# Properties predicted by machine learning

[ML-r²SCAN+rVV10 shifted to the HSE06 gap] calcium perrhenate in Pa3̄: long-wavelength index of refraction = 1.84
[ML-DFT-r2SCAN] As1 Mn1 Sc1 in P6̄2m: figure of merit ρ0λ = 36.7 ×10⁻¹⁶ Ω m²
[ML-r²SCAN+rVV10] YbCd2Sb2 in P-3m1: bulk modulus B = 50 GPa
[ML-r²SCAN+rVV10] rhombohedral Sr₃V₂O₈(0001)/tetragonal LaCuOSe(100) junction: interface dipole Δ = -1.81 eV